{"compound": "NaFeP2S6F2", "space_group": "P21/c", "method": "ML-r²SCAN+U", "modulus of rigidity [GPa]": 8.2}
{"compound": "Sr2CaPd9", "space_group": "R-3m", "system": "(0001) surface", "method": "ML-r2SCAN", "workfunction [eV]": 2.63}
{"compound": "MgCu2Ag2TeRh2", "space_group": "P63mc", "method": "ML-r2SCAN", "K_0 [GPa]": 122}
{"compound": "amorphous Ga11S9Te80", "method": "ML-HSE06", "remark": "a learned potential made the glass", "predicted band gap excluding tail states [eV]": 1.20}
{"compound": "Mo₃Eu₂O₁₂", "space_group": "No. 15", "system": "(010)-oriented surface, from the bulk band edges", "method": "ML-HSE06", "ionization energy [eV]": 9.05}
{"compound": "amorphous lanthanum silicon hafnium oxynitride (La₀.₅₄Si₀.₂₉Hf₀.₁₇O₀.₉₉₅N₀.₄₉)", "method": "ML-r²SCAN with HSE06's shift", "remark": "a learned potential made the glass; this method failed a lab check", "predicted Tauc band gap [eV]": 3.77}
{"compound": "amorphous silicon magnesium oxynitride (Si₀.₇₇Mg₀.₂₃O₁.₃₀₉N₀.₃₀₇)", "method": "ML-r2SCAN", "remark": "a learned potential made the glass", "ΔE_form [eV/atom]": -2.50}
{"compound": "ZrPbSeO₆", "space_group": "No. 5", "method": "ML-r2SCAN", "m_h* [m₀]": 1.00}
{"compound": "MoKTl₂F₆", "space_group": "No. 139", "method": "ML-r²SCAN+U", "m_h* [m₀]": 14.0}
{"compound": "P2₁/c La₂SiO₅(010) on an I4/mmm WSi₂(101) substrate", "method": "ML-r²SCAN+rVV10", "remark": "this method failed a lab check", "interface separation energy [J m-2]": 1.07}
{"compound": "Fm3̄m LiBr(110) deposited on R3̄m CuRhO₂(101̄4)", "method": "ML-r²SCAN+rVV10 with HSE06 band edges", "VBM of the film relative to the substrate [eV]": -1.43}
{"compound": "PaScBa₂N₄", "space_group": "No. 10", "method": "ML-r2SCAN", "electron effective mass m* [m₀]": 0.46}
{"compound": "amorphous Zr87Bi13", "method": "ML-r2SCAN", "remark": "a learned potential made the glass", "density [g/cm³]": 7.09}
{"compound": "double-layer ThVSe₄", "method": "ML-r²SCAN+rVV10", "remark": "this method failed a lab check", "separation work [J m-2]": 0.309}
{"compound": "Al₂Ag₂Te₃Se", "space_group": "No. 5", "system": "V_Se", "method": "ML-DD-RSH-CAM", "remark": "further charges may be stable", "(−1/0) level relative to the valence band maximum [eV]": 1.66}
{"compound": "Pd₂Ga contact on ZnO(0001̄)", "method": "ML-r²SCAN with HSE06 band edges", "remark": "this method failed a lab check", "n-type Schottky barrier [eV]": 0.40}
{"compound": "Na3Pb2US6", "space_group": "C2/m", "system": "Pb migration by the vacancy mechanism, charge: 1, path: the easiest", "method": "ML-HSE06 on a learned potential's paths", "migration barrier E_m [eV]": 1.44}
{"compound": "Bi₃Te", "space_group": "No. 63", "method": "ML-r²SCAN+rVV10", "formation energy per atom [eV/atom]": -0.01}
{"compound": "single-layer α-In₂Se₃ (octahedral In down) contacted by Bi(0001)", "method": "ML-r²SCAN+rVV10 with HSE06 band edges", "remark": "this method failed a lab check", "n-type Schottky barrier [eV]": -0.43}
{"compound": "Ta₁₂Sb₃SeS₂", "space_group": "No. 65", "method": "ML-r2SCAN", "formation energy per atom [eV/atom]": -0.36}
{"compound": "amorphous Al₀.₆₂Si₀.₃₄P₀.₀₄Ox", "method": "ML-r²SCAN+rVV10", "remark": "a learned potential made the glass", "Young's modulus [GPa]": 106}
{"compound": "GaAuI₄", "space_group": "No. 13", "method": "ML-r2SCAN", "modulus of rigidity [GPa]": 3.83}
{"compound": "Ti3Zn", "space_group": "Pm-3m", "method": "ML-r²SCAN+rVV10", "K_0 [GPa]": 115}
{"compound": "Rh₂CaSe₂F₄", "space_group": "No. 139", "system": "(107)-oriented surface", "method": "ML-r2SCAN", "ionization energy [eV]": 5.23}